Rough figures, taken from calculations and perturbed at random

approximate HSE gives a Ti–Zr defect pair (Ti_{Ga}–Zr_{Ga}) in β-Ga2O3 in C2/m, #12 a (+/2+) defect level above the top of the valence band of 2.73 eV.
approximate HSE gives a Ga–Cu defect pair (Ga_{Al}–Cu_{i}) in corundum (Al2O3) a binding energy E_b (positive if bound) for neutral defects of 1.37 eV.